samarium molybdate (Sm2Mo3O12) in Pbcn by ML-DD-r2SCANH with spin-orbit coupling (remark: 4f levels left out) => estimated Eg 7.40 eV
TmIn3(100) deposited on cubic cadmium sulfide (110) by ML-r2SCAN+rVV10 (remark: this method failed a lab check) => work of separation per unit area 1.24 J/m2
CdSb2Sr2 in Cmc2_1 by ML-r2SCAN+rVV10 (remark: without LO-TO splitting) => highest-frequency Γ mode without LO–TO splitting 167 cm⁻¹
Sr2Ge2Se5 in P21/c, interstitial H, in the growth that favours it most by ML-r2SCAN+rVV10 with HSE06 band edges (remark: further charges may be stable) => formation energy for EF in the middle of the band gap 1.36 eV
B8IIr6Pt2 in C2/m, (001) surface plane by an ML model of the study of adsorption in HSE06+D4 (starting from r2SCAN's structures) => CO adsorption energy (HSE06+D4) -1.13 eV
Ba2O2Y in R-3m, (0001) surface plane by ML-r2SCAN meta-GGA => work function 3.11 eV
amorphous As44Se41Te15 by ML-r2SCAN+rVV10 (remark: a learned potential made the glass) => energy of formation ΔEf 0.02 eV atom⁻¹
zinc tin nitride (ZnSnN2) in P-3m1 by ML-r2SCAN+rVV10 => modulus of rigidity (G) 62 GPa
tantalum(110) deposited on boron phosphide (110) by ML-r2SCAN+rVV10 (remark: this method failed a lab check) => interface separation energy 3.77 J/m2
Ag36Ge2Te25Tl8 in P1 by ML-HSE06 hybrid DFT => estimated Eg 0.71 eV
Cu2Ge2PdPt4Pu in Pmm2 by ML-r2SCAN meta-GGA => ωp 2.99 eV
BiClMnS2 in Pnma by ML-r2SCAN+rVV10 => effective mass of electrons 0.57 m0